Estimates, from a fitted model

Columns: ML-estimated rigidity modulus [GPa]; ML-estimated Debye θ [K]
CsGeIBr$_{6}$: 5.5 111
BeZnSi2P4: 63 554
Ba$_{0.42}$Ni$_{4}$Sb$_{9.8}$Si$_{2.2}$: 44.1 275
F: 3.52 157
K$_{2}$Mg$_{5}$Cd$_{2}$Sn$_{4}$: 17.4 225
Ni3Si4: 74 495
Cu$_{2}$Ga$_{0.01}$Sn$_{0.99}$S$_{3}$: 26.0 286
Cd$_{2}$Si: 33.3 273